{"compound": "monoclinic CsNaGa₂Sb₈", "space_group": "P2₁/c, No. 14", "system": "temperature: 300", "method": "ML-r2SCAN+rVV10", "κ_L (avg., isotopically pure, 300 K, r2SCAN-BTE) [W/m·K]": 0.7}
{"compound": "Ir", "space_group": "Fm-3m", "system": "dilute Y solute", "method": "ML-r²SCAN", "solution enthalpy referenced to the pure solute element [eV]": -0.7}
{"compound": "tetragonal MnGaRhO₆", "space_group": "P4₂nm, No. 102", "method": "ML-r2SCAN+U", "formation energy from the elements [eV per atom]": -1.5}
{"compound": "MgAlGaSnO6", "space_group": "P2", "method": "ML-r²SCAN", "m_h [mₑ]": 4}
{"compound": "monoclinic BiB₃O₆", "space_group": "C2/m, No. 12", "method": "ML-r2SCAN, with HSE06's ε∞", "ε(0)": 13}
{"compound": "FeCo₂Ga/SiGe (110) stack", "method": "ML-r²SCAN", "interfacial energy γ [J/m2]": 1.8}
{"compound": "glassy Ge₂₀Se₂₂S₅₈ (at.%)", "method": "ML-r2SCAN+rVV10", "remark": "a learned potential made the glass", "Young's modulus [GPa]": 12}
{"compound": "rhombohedral Li₃Cu₇P₄", "space_group": "R3m, No. 160", "method": "ML-r²SCAN", "formation energy from the elements [eV per atom]": -0.3}
{"compound": "amorphous Ga25Sc32Sb3Te30S10", "method": "ML-HSE", "remark": "a learned potential made the glass", "estimated energy gap excluding band tails [eV]": 2.2}
{"compound": "crystalline Cu on an a-HfSiO₄ substrate", "method": "ML-r²SCAN", "remark": "a learned potential made the glass; this method failed a lab check", "Φ_m,eff [eV]": 4.5}
{"compound": "triclinic CuNi₂SNO₂", "space_group": "P1, No. 1", "method": "ML-r²SCAN", "electron-phonon resistivity at 300 K [micro-ohm cm]": 76}
{"compound": "Gd2OsPt", "space_group": "P4/mmm", "system": "(210) surface", "method": "ML-r²SCAN", "E_surf [J/m2]": 1.4}
{"compound": "SnSb₂Te₄ (2L)", "method": "ML-r2SCAN+rVV10", "remark": "this method failed a lab check", "ideal work of separation [J/m2]": 0.33}
{"compound": "rhombohedral Zr₄Zn₄S₃O₉", "space_group": "R3̄m, No. 166", "system": "(101̄4)-oriented surface", "method": "an ML model of the study of adsorption in HSE06 (starting from r2SCAN's structures)", "ΔE_Cl* (HSE06) [eV]": -0.3}
{"compound": "ScIn₃/InAlP₂ (110) stack", "method": "ML-r2SCAN with HSE06 band edges", "remark": "this method failed a lab check", "n-type Schottky barrier height [eV]": 0.9}
{"compound": "Al (111)/monolayer SnSe₂", "method": "ML-r2SCAN+rVV10 with HSE06 band edges", "remark": "this method failed a lab check", "n-type Schottky barrier height [eV]": 0.4}